A fitted model's guesses for real and hypothetical materials (not simulated directly)

monoclinic LuSbO4 in P2/c / ML-r2SCAN, quasi-harmonic to first order / direction-averaged linear expansion coefficient αL(300 K) computed with the r2SCAN functional 6.2 10⁻⁶/K